crystal, symmetry, method, remark, highest phonon wavenumber at q = 0 (without LO–TO splitting) [1/cm]
Cr4Se3Te3, R3, ML-r²SCAN, without LO-TO splitting, 256
LaSr2SbO6, C2/m, ML-r²SCAN, without LO-TO splitting, 709
Mn4SnH2Si4C2O18, P-1, ML-r2SCAN+U, without LO-TO splitting, 3281
Cr2Zn2Lu3Se2O16, Cccm, ML-r²SCAN, without LO-TO splitting, 807
CaKBr3, P-3, ML-r2SCAN+rVV10, without LO-TO splitting, 219
W2LaNaO8, I-4, ML-B3LYP, without LO-TO splitting, 944
CdBe3Se2S2, P-43m, ML-r2SCAN+rVV10, without LO-TO splitting, 567
AuFeCl3·2H2O, Pcca, ML-r2SCAN+U, without LO-TO splitting, 3775